These calculated values have been blurred a little, so none is exact

crystal & space group & system & theory & result \\
\hline
θ-Al2O3 & C2/m, monoclinic & Si–H complex (Si(Al)–H(i)) & approximate HSE06 & E_bind (positive means attraction) for Fermi energy at the valence band edge -0.39 eV \\
HfO2 & P21/c & Fe migration by the interstitial mechanism, monoclinic, charge 0, unpaired electrons: 2 & approximate r2SCAN & Em in the (1 0 0) plane 2.15 eV \\